Machine-learning estimates, not calculations

Ni3Se2(10-11)/Pt(100) junction | ML-predicted r²SCAN+rVV10 | work of separation per unit area 2.5 J/m^2
hexagonal GaN(10-10)/4H SiC(0001)B junction | ML-predicted r²SCAN+rVV10 | work of separation per unit area 3.1 J/m^2
C2/m Ni3Sn4(100) on P-62m Pt2Ge(10-10) | ML-predicted r²SCAN+rVV10 | work of separation per unit area 2.9 J/m^2
Nb6C5(021)/TaMoN(001) junction | ML-predicted r²SCAN+rVV10 | work of separation per unit area 2 J/m^2